# Values estimated by a neural network for real and hypothetical materials

According to ML-DFT-r2SCAN, Bi3Ti on top of amorphous HfO2 (remark: a learned potential made the glass) has a W_sep (unrelaxed) of 0.8 J m⁻².